// SrCeCuS3: ML-estimated Vickers hardness is 1.66 GPa
Lab notebook, p. 12: In$_2$As$_3$Se$_2$, ML-estimated indentation hardness = 249 HV